Surrogate-model predictions

{"formula": "I41md NbP(001) on P4/nmm BaHI(001)", "xc": "estimated r²SCAN+rVV10", "remark": "this method failed a lab check: work of separation", "ideal work of separation (W_sep) [J/m2]": 1.05}
{"formula": "Fd-3m LaMg2(111) on P4/mmm MnIr(101)", "xc": "estimated r²SCAN+rVV10", "ideal work of separation (W_sep) [J/m2]": 2.8}
{"formula": "rhombohedral Ca2PI(0001) with a cubic Si(111) overlayer", "xc": "estimated r²SCAN+rVV10", "ideal work of separation (W_sep) [J/m2]": 0.7}
{"formula": "Cu(001) on Si-ended La2SiO5(010) (X1 oxyorthosilicate structure)", "xc": "estimated r²SCAN+rVV10", "remark": "this method failed a lab check: a work of adhesion's change between two substrates", "separation work [J/m2]": 0.92}